Machine-learning estimates for real and hypothetical materials (not first-principles results).

| compound | symmetry | system | method | remark | result |
|---|---|---|---|---|---|
| RbAlF$_{4}$(001) on a PbSe(110) substrate, lattice match 2 | - | - | ML-r2SCAN+rVV10 with HSE06 band edges | - | E$_{v}$(RbAlF$_{4}$) - E$_{v}$(PbSe) -3.60 eV |
| Y$_{5}$Pd$_{3}$B | P6$_{3}$/mcm, #193 | B–Pd antisite pair, charge: 0 | ML-r2SCAN | - | total energy change on exchanging the positions of two nearby atoms 1.27 eV |
| crystalline HfN on an a-HfO$_{2}$ substrate | - | - | ML-r2SCAN | a learned potential made the glass; this method failed a lab check | EWF 3.55 eV |
| amorphous Ti53Al47 oxide | - | - | ML-r2SCAN+rVV10 | a learned potential made the glass | mass density ρ$_{m}$ 3.63 g cm⁻³ |
| YScO$_{3}$(100) on a ZnO(10$\bar{1}$0) substrate | - | - | ML-r2SCAN+rVV10 with HSE06 band edges | - | E$_{v}$(YScO$_{3}$) - E$_{v}$(ZnO) -0.63 eV |
| TiAl(101)/layered boron nitride-structured BN(0001) | - | - | ML-r2SCAN+rVV10 with HSE06 band edges | - | φ$_{Bn}$ 3.11 eV |
| Mg$_{5}$CuS$_{6}$ | C2/m, #12 | N-on-S substitution | ML-HSE06 | further charges may be stable | trap level E$_{t}$ − E$_{v}$ (0/-1) 0.49 eV |
| Ca$_{3}$Co on an a-ZrO$_{2}$ substrate | - | - | ML-r2SCAN | a learned potential made the glass; this method failed a lab check | EWF 3.55 eV |
| amorphous Sb$_{8}$Se$_{6}$Si$_{8}$Te$_{78}$ | - | - | ML-r2SCAN with HSE06's shift | a learned potential made the glass; this method failed a lab check | estimated Tauc-plot optical bandgap 0.64 eV |
| Mg(0001) on B-ended HfB2(0001) (aluminium diboride structure) | - | - | ML-r2SCAN+rVV10 | this method failed a lab check | work of separation W$_{sep}$ 3.74 J/m^2 |
| Sc$_{3}$BiC(100) surface | Cmcm, #63 | - | ML-r2SCAN | - | O adsorption energy (r2SCAN) -3.58 eV |
| W3Al on amorphous Al2O3 | - | - | ML-r2SCAN | a learned potential made the glass; this method failed a lab check | EWF 3.87 eV |
| Fr$_{2}$SeCl$_{6}$ | Fm$\bar{3}$m, #225 | - | ML-r2SCAN and r2SCAN+rVV10 | - | static dielectric constant 6.37 |
| amorphous Si$_{0.74}$Al$_{0.26}$O$_{x}$N$_{y}$ (N/(N+O) = 0.19) | - | - | an ML model of a learned potential | - | ρ$_{mass}$ 2.52 g cm⁻³ |
| Ca3Mg11Ga3Ir6 | Cmcm | - | ML-r2SCAN | - | ħω_p 2.80 eV |
| amorphous SiO$_{2}$–HfO$_{2}$ dielectric stack incorporating a layer of Ba–Nd–O with cation fractions of 75% Ba and 25% Nd | - | - | ML-r2SCAN | a learned potential made the glass; this method failed a lab check; the HfO2 is largely crystalline | change in threshold voltage -1.200 V |